Estimates, from a fitted model

Columns: ML-estimated κ_L [W/(m K)]; ML-estimated Debye temperature θ_D [K]; ML-estimated thermal conductivity [W/(m K)]; ML-estimated rigidity [gigapascals]
I-43d Zr3Ga4Ni3, 5.4, 388, 9.3, 73
K₃Sb₇, 0.58, 152, 1.04, 8.3
CoBiSeO, 2.41, 207, 3.29, 32.0